# Output of a DFT surrogate for materials that may not exist (not calculations)

1. single-layer tin monoxide contacted by rhodium ditelluride: ML-r²SCAN+rVV10 with HSE06 band edges (remark: this method failed a lab check) φ$_{Bn}$ 2.2 eV
2. a-SiO$_{2}$/a-HfO$_{2}$ interface with Sm–Sr oxide interlayer (cation ratio 50:50): ML-r²SCAN (remark: a learned potential made the glass; this method failed a lab check; the HfO2 is largely crystalline) V$_{t}$ shift -0.89 V
3. Cu1 La4 S8 Y1 (R3m): ML-r²SCAN (remark: without LO-TO splitting) ω$_{max}$(Γ) 325 cm-1
4. Cr1 Mn6 V5 (Immm), (112) slab: ML-RPBE DFT (RPBE) adsorption energy for O* -1.9 eV
5. non-crystalline Na$_{0.58}$Hf$_{0.38}$La$_{0.04}$O$_{1.11}$: ML-r²SCAN+rVV10 (remark: a learned potential made the glass) elastic modulus (E) 70 GPa
6. Ca5 Fe1 La4 O15 Ta1 (P1): ML-r²SCAN (remark: without LO-TO splitting) ω$_{max}$(Γ) 689 cm-1
7. Ag2SiSe2S (Cmc21): ML-r²SCAN+rVV10 G-modulus 13 GPa
8. single-layer WSi$_{2}$N$_{4}$ contacted by tantalum disulfide: ML-r²SCAN+rVV10 with HSE06 band edges (remark: this method failed a lab check) φ$_{Bn}$ 2.4 eV
9. Al2 Cr3 Fe15 Nb10 (P3): ML-r²SCAN Drude plasma frequency 1.6 eV
10. amorphous Sb13Ga7Se70S10: ML-r²SCAN+D3 (remark: a learned potential made the glass) predicted E$_{g}$ excluding tail states 1.2 eV
11. NiBi2 on CdSe(0001): ML-r²SCAN interfacial energy 0.2 J m-2
12. IrAl3 (P63/mmc), (10-10) surface: ML-RPBE DFT (RPBE) adsorption energy for O* -1.4 eV
13. Ca6 Ce4 Mn1 Mo3 O24 Sr2 (Cc), interstitial H atom, in the growth that favours it most: ML-r²SCAN with HSE06 band edges (remark: further charges may be stable) defect formation energy with E$_{F}$ halfway between the VBM and CBM 0.4 eV
14. Ba8 H2 O1 Sb4 (I4/mmm): ML-r²SCAN+rVV10 bulk elastic modulus 34 GPa
15. TlCrF4 (P21/c): ML-r²SCAN+U hole effective mass 7 mₑ
16. monolayer BiOBr on HfTe2: ML-r²SCAN+rVV10 with HSE06 band edges (remark: this method failed a lab check) φ$_{Bn}$ 0.0 eV
17. ZnScAlTe3S (P1): ML-r²SCAN+rVV10 hole effective mass 0.6 mₑ
18. non-crystalline Y$_{0.55}$Hf$_{0.35}$Ti$_{0.1}$O$_{1.725}$: ML-r²SCAN with HSE06's shift (remark: a learned potential made the glass; this method failed a lab check) predicted Tauc band gap 4.6 eV
19. Li2 Mn1 O4 Sn1 (P4$_{1}$): ML-r²SCAN+U predicted E$_{gap}$ 1.9 eV
20. Ca0.5Pb0.5Zr0.25Ti0.75O3/Ba0.5Ca0.5Sn0.75Ti0.25O3 on KTaO3(001): an ML model of a dielectric-dependent hybrid + spin-orbit coupling (remark: this method failed a lab check) ΔE$_{c}$ (Ba$_{0.5}$Ca$_{0.5}$Sn$_{0.75}$Ti$_{0.25}$O$_{3}$ relative to Ca$_{0.5}$Pb$_{0.5}$Zr$_{0.25}$Ti$_{0.75}$O$_{3}$) 0.9 eV
21. NdPO4 (I41/amd): ML-r²SCAN hole effective mass 3.0 mₑ
22. Cr1 Mg3 Mn1 (Cmcm): ML-r²SCAN bulk elastic modulus 49 GPa
23. Ac1 N1 O4 (P-62c): ML-r²SCAN low-frequency dielectric constant 10
24. amorphous Al45Mo51N4: ML-r²SCAN (remark: a learned potential made the glass) dens. 6.8 g cm⁻³